Output of a DFT surrogate for materials that may not exist

Formula	Symmetry	Method	Remark	Result
(010)-oriented Ga3Pd surface	Pnma	ML-r²SCAN	-	work function φ 4.40 eV
Mn(SO4)(SeO3)	P-3	ML-r2SCAN+rVV10	-	effective mass of a hole (m*_h) 8.2 m_e
AlGaAs (68.75% Al)/SiGe (81.25% Ge) heterostructure on GaAs(110)	-	ML-HSE06+SOC	this method failed a lab check	valence band offset E_v(Al0.6875Ga0.3125As) − E_v(Si0.1875Ge0.8125) -0.91 eV
(100)-oriented AlTaO4 surface	I41md	ML-r2SCAN+rVV10	-	ionization potential 7.96 eV